Surrogate-model predictions

SiO2(110) (rutile type)/Be(0001) interface by ML-predicted r2SCAN+rVV10 (remark: this method failed a lab check: a work of adhesion's change between two substrates) => separation work 0.77 J/m²